Approximate values: calculated results with some random noise added.

Property: conduction band step from SnSe2 to TiNBr; system: a vertical TiNBr/SnSe2 heterostructure of monolayers; approximate r2SCAN+rVV10 with HSE06 band edges value: -0.54 eV.
Within approximate r²SCAN, the work of separation W_sep without relaxation for a crystalline MoTiN2 gate on a-Al2O3, with 4.5 O/nm² at the interface (remark: a learned potential made the glass) comes to 4.04 J m⁻².
Using approximate r2SCAN+rVV10 with HSE06 band edges, we find that the E_c − E_F at the interface for TiSb2(110) (I4/mcm) on a NdOCl(001) (P4/nmm) substrate (remark: this method failed a lab check: a barrier's change between two metals on one substrate; 4f levels left out) is about 1.8 eV.
With the approximate HSE06 functional, the interfacial segregation energy relative to bulk In0.5Ga0.5P for the Be-for-Ga or Be-for-In substitution at the heterointerface of In0.5Ga0.5P on (001)-oriented GaAs (1.56 x 10^14 cm^-2) works out to -0.27 eV.
For Al alloyed with Pt (T = 500 K), the approximate r²SCAN free energy change per solute atom on segregation from the bulk to grain boundaries is -0.7 eV.
Result for diffusion of silicon-site aluminum via silicon vacancies in 4H-SiC (P6_3mc, hexagonal, q=-1, unpaired electrons: 2), approximate r²SCAN level, upper limit of the migration energy for three-dimensional diffusion: about 5.38 eV.
What does approximate r²SCAN give for the E_mig along [0 0 1] of He migration by the interstitial mechanism in BeO (P63mc, wurtzite, charge 0)? about 1.60 eV.
Result for the (N_O–Ti_Hf) defect complex in ferroelectric orthorhombic HfO2, approximate HSE06 level, metastable E(3-/4-) - E_VBM: 5.8 eV.
Using approximate r²SCAN, we find that the work of separation W_sep without relaxation for a Tl3Ta gate on a-SiO2 (remark: a learned potential made the glass) is about 0.5 J m⁻².
For diffusion of tantalum-site titanium via tantalum vacancies in bcc Ta (Im-3m, cubic), the vacancy formation energy expected from approximate r²SCAN is 3.09 eV.
Our approximate HSE06 estimate of the interfacial segregation energy relative to bulk GaN for the Mg-for-Al or Mg-for-Ga substitution at the heterointerface of AlN on (0001)-oriented GaN (2.85 x 10^14 cm^-2) is about -0.1 eV.
The work of separation W_sep without relaxation for La3Pd on amorphous ZrO2 (remark: a learned potential made the glass), according to approximate r²SCAN, is about 3.63 J m⁻².
Next is a vacancy of Al next to interstitial H in zinc-blende AlAs (F-43m) (remark: v_Al–H_i can rearrange into a lower defect), where approximate r²SCAN puts the E(-/2-) - E_VBM at 0.70 eV.
[approximate r2SCAN+rVV10 with HSE06 band edges] The conduction band step from Sb2Te2Se to CdCl2 for CdCl2 on Sb2Te2Se is 0.58 eV.
